Neural-network predictions for known or invented materials (not simulated directly).

## triclinic Sn5Zr5O14 in P1, triclinic
ML-r2SCAN+U and HSE06 results
static permittivity: 23.8

## triclinic Zr8MgPb7O24 in P1, triclinic
ML-r2SCAN results
static permittivity: 63.3

## triclinic PbPt4Br7F11 in P-1, triclinic
ML-r2SCAN results
static permittivity: 9.2

## triclinic CaV2P4O14 in P-1, triclinic
ML-r2SCAN+U and HSE06 results
static permittivity: 9.1

## cubic TcSeS in F-43m, cubic
ML-r2SCAN and r2SCAN+rVV10 results
static permittivity: 15.8

## orthorhombic YNH3I3 in Amm2, orthorhombic
ML-r2SCAN and r2SCAN+rVV10 results
static permittivity: 7.1

## orthorhombic Sn2HfO6 in Pmma, orthorhombic
ML-r2SCAN and HSE06 results
static permittivity: 14.4

## CsAgSiF6 in P312
ML-r2SCAN results
static permittivity: 5.47

## MnSc2TeO8 in Cmmm
ML-r2SCAN+U and HSE06 results
static permittivity: 17.0

## monoclinic AgLaCaSe3 in P2_1/m, monoclinic
ML-r2SCAN and r2SCAN+rVV10 results
static permittivity: 15.4

## Mn2In6Te2O13 in P-1
ML-r2SCAN+U, with HSE06's ε∞ results
static permittivity: 13.9

## rhombohedral Mg3ScSb3 in R-3, rhombohedral
ML-r2SCAN and r2SCAN+rVV10 results
static permittivity: 22.9

## AgCu3I4 in R3m
ML-r2SCAN and r2SCAN+rVV10 results
static permittivity: 6.8

## orthorhombic HgGeSe3 in C222_1, orthorhombic
ML-r2SCAN and r2SCAN+rVV10 results
static permittivity: 14.2

## WMoO6 in P-1
ML-r2SCAN+U and HSE06 results
static permittivity: 57.8

## monoclinic ZrScBaSbS6 in Pc, monoclinic
ML-HSEsol results
static permittivity: 27.7

## triclinic Sn2B2O5 in P1, triclinic
ML-r2SCAN results
static permittivity: 13.0

## tetragonal Ba4P2O in I4/mmm, tetragonal
ML-r2SCAN and r2SCAN+rVV10 results
static permittivity: 53.1

## monoclinic Co3VO2F7 in P2_1/c, monoclinic
ML-r2SCAN+U and HSE06 results
static permittivity: 7.3

## tetragonal MnNaAs in P4/nmm, tetragonal
ML-r2SCAN and HSE06 results
static permittivity: 12.1

## orthorhombic Ta2PdO6 in Pbcn, orthorhombic
ML-r2SCAN+U, with HSE06's ε∞ results
static permittivity: 23.7

## tetragonal BeNaP in P4/nmm, tetragonal
ML-r2SCANh results
static permittivity: 11.3

## trigonal Bi2Pb2O5 in P-3m1, trigonal
ML-r2SCAN and r2SCAN+rVV10 results
static permittivity: 36.4

## cubic Hf2Al2O7 in Fd-3m, cubic
ML-r2SCAN0 results
static permittivity: 32.3

## triclinic I2VO6As in P-1, triclinic
ML-r2SCAN results
static permittivity: 13.6

## dolomite-type SrMgC2O6
ML-r2SCAN results
static permittivity: 8.4

## orthorhombic ZrSr9Se2S9 in Pmn2_1, orthorhombic
ML-r2SCAN+rVV10 and HSE06 results
static permittivity: 11.0

## orthorhombic Sc2Sr2O5 in Ima2, orthorhombic
ML-r2SCAN results
static permittivity: 16.5

## triclinic Sr2Y2B4O11 in P-1, triclinic
ML-r2SCAN0 results
static permittivity: 8.8

## orthorhombic Sr2Li3SbO6 in Fddd, orthorhombic
ML-r2SCAN+U, with HSE06's ε∞ results
static permittivity: 16.3

## trigonal Mo2WSe2S4 in P3m1, trigonal
ML-r2SCAN and r2SCAN+rVV10 results
static permittivity: 11.4

## Gd4Al4O11 in P1
ML-r2SCAN results
static permittivity: 21.5